Estimates, from a fitted model

# ML-estimated shear modulus μ [GPa]; ML-estimated modulus of compression [GPa]; ML-estimated volume per atom [Å³]; ML-estimated thermal conductivity [W/(m K)]; ML-estimated formation enthalpy [eV/atom]
Cu2PtMn [Fm-3m]: 52 149 13.4 49.4 -0.22
Sc0.995Nd0.005HO2: 54 102 10.0 6.2 -2.88
Bi6Y2Te3O21: 53 105 14.0 1.21 -1.70
CrAlCu2: 52 116 13.1 39.8 -0.11
EuSiBr7: 6.0 13.0 33 0.85 -1.39
CrNdTeO6: 67 145 12.9 4.35 -2.36
BeBi2S4 [Pnma]: 20 38.0 23 0.87 -0.55
HfGe2O4: 33 65 15.0 2.78 -2.36
Ge0.7Sn0.3C1.017Al0.015: 120 166 13.2 64 0.30
SiC0.9967N0.0203B0.015: 170 206 10.4 118 -0.32
Ir0.98Sr0.02 [P63/mmc]: 210 339 14.4 110 0.01
Cs0.75K0.25Br: 8 15.5 40 0.73 -2.09
Mg3Sb0.9651Cr0.0298Bi0.995Te0.01: 15 43.7 26 1.24 -0.41
FePMo: 140 242 12.2 9.7 -0.54
Na2Mo2O7: 23 42.5 14.1 2.18 -2.10
CaCo5 [P6/mmm]: 53 115 14.0 26.4 -0.02
AlSc3GeO7: 70 159 11.7 3.59 -3.36
F7NaNi3: 38 81 11.4 3.45 -2.39
ZnTi3: 62 113 16.4 11.8 -0.15